According to ML-r2SCAN+rVV10, Mo(110) deposited on B-terminated aluminium diboride-type NbB2(0001) (remark: this method failed a lab check) has a separation work of 5.53 J m-2.
According to ML-hybrid DFT (HSE06), Ba2BO3N (P-3m1, no. 164) has an ε_inf of 3.23.
At the ML-r2SCAN+rVV10 level, TaNSe (R-3m, no. 166) shows a G-modulus of 33.7 GPa.
At the ML-r2SCAN+rVV10 with HSE06 band edges level, a bcc Nb(100) contact on trigonal HfS2(0001) (remark: this method failed a lab check) shows an n-type barrier height of 0.27 eV.
According to ML-DFT (r2SCAN), Sc3Ru (Immm) has a G-modulus of 44.3 GPa.
According to ML-DFT (r2SCAN), the (011) surface of PMoO5 (Pnma) has a VBM depth below vacuum of 7.24 eV.
At the ML-DFT (r2SCAN) level, Ga9Fe3Sr2 (Cmcm, no. 63) shows a G-modulus of 47.5 GPa.
At the ML-r2SCAN+rVV10 with HSE06 band edges level, the cubic LiBr(110)/hexagonal CuScO2(11-22) interface, fit 3 shows a barrier height for holes going from the film to the substrate of -1.47 eV.
According to ML-r2SCAN+rVV10 with HSE06 band edges, a missing S atom in boron sulfide (Cc, no. 9) (remark: further charges may be stable) has a charge-state transition level (+1/0) referenced to the VBM of 1.13 eV.
According to ML-DFT (r2SCAN), amorphous W82B13P5 (remark: a learned potential made the glass) has a material density of 16.65 g/cm3.
At the ML model of the study of adsorption in HSE06 (starting from r2SCAN's structures) level, the (131) surface of SrMg7Sc3Zn (C2/m) shows a HSE06-calculated hydrogen adsorption energy ΔE_H of -0.93 eV.
At the ML-hybrid DFT (HSE06) level, WSbYO6 (Amm2, no. 38) shows a predicted band-gap energy of 3.48 eV.
At the ML-r2SCAN+rVV10 level, amorphous Si74Zr13Ti13 oxide (remark: a learned potential made the glass) shows a ΔEf of -3.08 eV atom⁻¹.
At the ML-DFT (r2SCAN) level, largely disordered La3Ru in contact with a-ZrO2 (remark: a learned potential made the glass) shows a rigid work of separation of 4.20 J m-2.
At the ML-r2SCAN with HSE06's shift level, amorphous Si0.87Ca0.13O0.06N1.2 (remark: a learned potential made the glass; this method failed a lab check) shows a predicted Tauc band gap of 4.48 eV.
At the ML-r2SCAN+rVV10 level, NpMn2CuSe4 (I-42m, no. 121) (at T = 300 K) shows a lattice contribution to thermal conductivity in the isotopically pure limit of 1.84 W/(m K).
According to ML-DFT (r2SCAN), amorphous Al2O3–SiO2–Sc2O3 (41.2 mol% Al2O3, 47.3 mol% SiO2, 11.5 mol% Sc2O3) (remark: a learned potential made the glass) has a formation energy E_f of -3.14 eV atom⁻¹.
At the ML-DFT (r2SCAN) level, Rh2Ir3Sr10 (P-3m1, no. 164) shows a G-modulus of 13.6 GPa.
At the ML-DFT (r2SCAN) level, Hf3Ga3C5 (P63/mmc) shows a room-temperature resistivity of 21.9 μΩ-cm.
According to ML-r2SCAN+rVV10, the (111) surface of KCaCl3 (Pnma) (from the bulk band edges) has a VBM depth below vacuum of 7.55 eV.
At the ML-DFT (r2SCAN) level, amorphous Ge38As34Te28 (remark: a learned potential made the glass) shows an εs of 24.4.
At the ML-DFT (r2SCAN) level, YIr on amorphous HfO2 (remark: a learned potential made the glass; this method failed a lab check) shows an EWF of 3.48 eV.
At the ML-r2SCAN+rVV10 level, amorphous As41Se31Ba28 (remark: a learned potential made the glass) shows a material density of 4.97 g/cm3.
According to ML-DFT (r2SCAN), a neutral F vacancy in Rb2MgZnF6 (Fm-3m) (F-rich) has an E_f of 6.40 eV.